Estimated by a model fitted to DFT

formula; method; remark; result
hexagonal holmium(0001) on tetragonal lanthanum oxyfluoride (101); ML-predicted r²SCAN+rVV10; this method failed a lab check: work of separation; work of separation (WoS) 1.24 J m⁻²
cubic trivanadium silicide (100) on CsCl-type thorium monotelluride (110); ML-predicted r²SCAN+rVV10; -; work of separation (WoS) 2.41 J m⁻²
cubic cadmium fluoride (111) on hexagonal tungsten disulfide (0001); ML-predicted r²SCAN+rVV10; -; work of separation (WoS) 0.29 J m⁻²
tetragonal titanium diantimonide (112) on palmierite-type Ba3P2O8(0001); ML-predicted r²SCAN+rVV10; this method failed a lab check: work of separation; work of separation (WoS) 0.7 J m⁻²
P42/mnm MoO2(001) on P4/mmm PdHg(110); ML-predicted r²SCAN+rVV10; -; work of separation (WoS) 1.18 J m⁻²
cubic barium stannate (100) on cubic cadmium selenide (110); ML-predicted r²SCAN+rVV10; -; work of separation (WoS) 0.99 J m⁻²
cubic aluminum phosphide (110) on orthorhombic strontium zinc oxide (101); ML-predicted r²SCAN+rVV10; -; work of separation (WoS) 1.31 J m⁻²
cubic BaNbO3(100) on trigonal praseodymium oxysulfide (0001); ML-predicted r²SCAN+rVV10; this method failed a lab check: work of separation; work of separation (WoS) 1.36 J m⁻²
orthorhombic perovskite sodium magnesium fluoride (001) on zinc-blende zinc telluride (110); ML-predicted r²SCAN+rVV10; -; work of separation (WoS) 0.27 J m⁻²
Fm-3m Cu(111) on P3121 GeO2(01-11); ML-predicted r²SCAN+rVV10; this method failed a lab check: work of separation; work of separation (WoS) 2.01 J m⁻²
tetragonal tetrapalladium sulfide (100) on A15 Nb3Te(111); ML-predicted r²SCAN+rVV10; -; work of separation (WoS) 4.23 J m⁻²
orthorhombic calcium zirconate (001) on orthorhombic strontium hafnate (001); ML-predicted r²SCAN+rVV10; -; work of separation (WoS) 3.11 J m⁻²
hexagonal hafnium diboride (10-11) on B2 HoRh(111); ML-predicted r²SCAN+rVV10; -; work of separation (WoS) 3.55 J m⁻²
bcc tungsten(111) on cubic YMg(111); ML-predicted r²SCAN+rVV10; -; work of separation (WoS) 3.49 J m⁻²
strontium(111) bonded to Ti-terminated titanium aluminum carbide 312 (0001); ML-predicted r²SCAN+rVV10; this method has passed no lab check, and failed one on pairs that react; interfacial cleavage energy 1.79 J m⁻²
hexagonal tantalum diboride (10-11) on MoSi2-type TaNi2(112); ML-predicted r²SCAN+rVV10; -; work of separation (WoS) 4.43 J m⁻²
F-43m BP(110) on Cmcm La3TaO7(001); ML-predicted r²SCAN+rVV10; -; work of separation (WoS) 0.87 J m⁻²
fcc aluminum(100) on A-type neodymium oxide (0001); ML-predicted r²SCAN+rVV10; this method failed a lab check: work of separation; work of separation (WoS) 1.01 J m⁻²
Fmmm Rb2P3(111) on Fm-3m BaS(100); ML-predicted r²SCAN+rVV10; -; work of separation (WoS) 0.35 J m⁻²
monoclinic Nb2Se3(10-1) on tetragonal TiGa3(112); ML-predicted r²SCAN+rVV10; -; work of separation (WoS) 0.9 J m⁻²
α-V2C(110) on rhombohedral PdCoO2(01-12); ML-predicted r²SCAN+rVV10; -; work of separation (WoS) 4.26 J m⁻²
β′-TaRu(101) on orthorhombic IrGe(001); ML-predicted r²SCAN+rVV10; -; work of separation (WoS) 4.14 J m⁻²
pyrite-type palladium diarsenide (100) on tetragonal Hf3Te2(001); ML-predicted r²SCAN+rVV10; -; work of separation (WoS) 0.44 J m⁻²
rhombohedral RbErO2(10-14) on cubic potassium hexafluorosilicate (110); ML-predicted r²SCAN+rVV10; -; work of separation (WoS) 0.42 J m⁻²
Td-TaIrTe4(001) on monoclinic Ba2Bi2O5(100); ML-predicted r²SCAN+rVV10; this method failed a lab check: work of separation; work of separation (WoS) 0.31 J m⁻²
Heusler Co2MnSn(100) on cubic iron rhodium (110); ML-predicted r²SCAN+rVV10; -; work of separation (WoS) 4.06 J m⁻²
hexagonal beryllium(10-11) on hexagonal Hf5Si3(0001); ML-predicted r²SCAN+rVV10; -; work of separation (WoS) 3.17 J m⁻²
P-31c Ti3O(0001) on P63/mmc K3Sb(0001); ML-predicted r²SCAN+rVV10; this method failed a lab check: work of separation; work of separation (WoS) 0.59 J m⁻²
hexagonal tantalum diboride (10-11) on orthorhombic hafnium monosilicide (110); ML-predicted r²SCAN+rVV10; -; work of separation (WoS) 2.75 J m⁻²
hcp thallium(0001) on hexagonal magnesium(0001); ML-predicted r²SCAN+rVV10; -; work of separation (WoS) 1.06 J m⁻²
rock-salt thorium monoselenide (100) on rhombohedral KYS2(10-14); ML-predicted r²SCAN+rVV10; this method failed a lab check: work of separation; work of separation (WoS) 1.07 J m⁻²
trigonal Co2AlSi2(0001) on orthorhombic Ru2Si(010); ML-predicted r²SCAN+rVV10; -; work of separation (WoS) 3.8 J m⁻²